formula	space group	case	method	remark	result
CuCe2CsSe4	Cmcm, no. 63	-	ML-r2SCAN+rVV10	-	estimated band gap 0.53 eV
Mg2GeO4(111)/cubic ZrO2(111) interface, fit 3	-	-	ML-r2SCAN+rVV10	this method failed a lab check	work of separation 2.08 J/m²
WSi2(001) on a Mg3BN3(10-10) substrate	-	-	ML-r2SCAN+rVV10 with HSE06 band edges	this method failed a lab check	electron barrier 0.73 eV
CuLi5S3	C2/c, no. 15	(1 0 0) surface	ML-r2SCAN+rVV10	-	surface energy 0.54 J/m2